Estimates, from a fitted model

LiYb3Ru2O9 (P63/mmc) shows an ML-estimated lattice parameter a of around 0.784 nm.

Q: What is the ML-estimated formation enthalpy of Cs$_{2}$LiLuI$_{6}$ (Fm-3m)?
A: -1.73 eV per atom.

Mg$_{2}$MnZn$_{2}$P$_{2}$O$_{2}$ displays an ML-estimated Debye temperature Θ_D of 380 kelvins.

It is well established that the ML-estimated highest optical phonon frequency of Cs$_{2}$NaCr(InN)$_{6}$ [P2$_{1}$/c] is 635 cm^-1.

We note that Au$_{2}$O$_{2}$Pr has an ML-estimated highest phonon frequency of 560 cm⁻¹.

Summary
Fe2S3
ML-estimated Debye temperature: 377 K

Cs$_{2}$HgS$_{2}$ (I4/mmm) has an ML-estimated c lattice parameter that is 0.83 nm.

One useful number: Rb2Hg3Se4 has an ML-estimated fundamental band gap of 1.40 eV.